Estimates from a network trained on simulations for real and hypothetical materials (not simulated directly)

With ML-DFT (r2SCAN), we obtain for V3Cr3Ga2 (Pmm2) a compression modulus of 113 GPa.
Calculations on hexagonal GaTiTa2S6 (P63/mcm) with ML-DFT (r2SCAN) yield a G of 30.2 GPa.
With ML-GW (G0W0 from r²SCAN), we obtain for Be2BPN4 (I-4) a predicted energy band gap of 5.97 eV.
With ML-r²SCAN+rVV10, we obtain for the Cd(10-10)–monolayer InSe interface an unrelaxed work of adhesion of 0.34 J m-2.
Calculations on CoAl(110) on CaTiO3(001) (orthorhombic perovskite structure) with ML-r²SCAN+rVV10 (remark: this method failed a lab check) yield an interfacial cleavage energy of 1.30 J m-2.
With ML-r²SCAN+rVV10, we obtain for intermetallic La<sub>3</sub>Y<sub>12</sub>Mg<sub>3</sub>In<sub>11</sub> (Cmmm, #65) a compression modulus of 56 GPa.
With ML-r²SCAN+U, we obtain for Al2 Co2 Fe2 Mn1 O15 Sc4 (P6<sub>3</sub>mc, #186) a compression modulus of 185 GPa.
Calculations on tetragonal HfVPd6 (P4/mmm) with ML-DFT (r2SCAN) yield a compression modulus of 187 GPa.
Calculations on lanthanum diphosphide(021) surface (Cmcm, #63) with ML-r²SCAN+rVV10 yield a surface energy γ of 0.90 J m-2.
Calculations on the O self-interstitial (O<sub>i</sub>) in B4 Mg3 O9 (C222<sub>1</sub>, #20) (growth conditions giving the lowest defect formation energy) with ML-r²SCAN with HSE06 band edges (remark: further charges may be stable) yield an E<sub>form</sub> (E<sub>F</sub> at midgap) of 1.58 eV.
Calculations on Sc2Ge2O7 (C2/m) with ML-hybrid DFT (HSE06) yield an ε<sub>inf</sub> of 3.35.
Calculations on MnSn<sub>2</sub>F<sub>6</sub> (manganese tin fluoride) (C2/c, #15) with ML-r²SCAN+U and HSE06 yield an ε<sub>s</sub> of 13.5.